Estimated by a model fitted to DFT

When Nb on Al's site next to Zr on Al's site in wurtzite AlN (P63mc) is calculated with ML-hybrid DFT (HSE06), the complex binding energy (Nb_{Al}^•• + Zr_{Al}^• -> (Nb_{Al}–Zr_{Al})^•••, energy released on pairing) is -0.96 eV.